Machine-learning estimates (not first-principles results):

| formula | symmetry | functional | ρλ along the worst axis [×10⁻¹⁶ Ω m²] |
|---|---|---|---|
| CaZn2Sb2 | P4/nmm | ML-DFT (r2SCAN) | 286 |
| La10GaSb6 | P-31m | ML-DFT (r2SCAN) | 57 |
| Ba3PtBi3 | C2/m | ML-r²SCAN+rVV10 | 124 |
| BaIr2GeAs | I4mm | ML-DFT (r2SCAN) | 31.1 |
| Sc6FeS2 | P-62m | ML-DFT (r2SCAN) | 40.9 |
| La5GeIn4 | P4/mmm | ML-DFT (r2SCAN) | 45.4 |
| Ta2NbMoB4 | Amm2 | ML-DFT (r2SCAN) | 14.6 |
| Y3Ti6SiGe3 | Immm | ML-DFT (r2SCAN) | 61 |
| Y2RuGeSi | C2/m | ML-DFT (r2SCAN) | 48.5 |
| Al7Fe5Pt3Rh7Se14 | Cmmm | ML-DFT (r2SCAN) | 191 |
| Ni14ZnIn | Amm2 | ML-DFT (r2SCAN) | 11.4 |
| Sc10O3Te3 | P-62m | ML-DFT (r2SCAN) | 42.4 |